Surrogate-model predictions

Calculations on a nearest-neighbor Si_{Hf}–Sc_{Hf} pair in monoclinic hafnium(IV) oxide (P21/c) with ML-estimated HSE06 (remark: shallow levels aren't counted) yield a (+2/+1) CTL below the CBM of 5.43 eV.
Calculations on a nearest-neighbor Sb_{Ga}–Sb_{Ga} pair in wurtzite gallium mononitride with ML-HSE06 (remark: shallow levels aren't counted) yield a (+3/+2) CTL below the CBM of 0.4 eV.